A fitted model's guesses for known or invented materials:

fluorite-structured strontium fluoride (110)–platinum(001) interface by ML-r2SCAN+rVV10 with HSE06 band edges => electron Schottky barrier 4.99 eV
Cu(111) on Mg-ended KMgF3(001) (cubic perovskite structure) by ML-r2SCAN+rVV10 with HSE06 band edges => electron Schottky barrier 4.87 eV
CuAu(101) on LaScO3(100) (orthorhombic perovskite structure) by ML-r2SCAN+rVV10 with HSE06 band edges => electron Schottky barrier 2.77 eV
silica(0001) (quartz type)–copper(001) interface by ML-r2SCAN+rVV10 with HSE06 band edges => electron Schottky barrier 2.31 eV
orthorhombic perovskite-structured strontium hafnate (001)–scandium(0001) interface by ML-r2SCAN+rVV10 with HSE06 band edges => electron Schottky barrier 0.83 eV
rock salt-structured lithium chloride (001)–copper(001) interface by ML-r2SCAN+rVV10 with HSE06 band edges => electron Schottky barrier 3.75 eV
zircon-structured yttrium phosphate (100)–gold(001) interface by ML-r2SCAN+rVV10 with HSE06 band edges => electron Schottky barrier 4.18 eV
Sr-ended orthorhombic perovskite-structured strontium hafnate (101)–rhodium(111) interface by ML-r2SCAN+rVV10 with HSE06 band edges => electron Schottky barrier 2.91 eV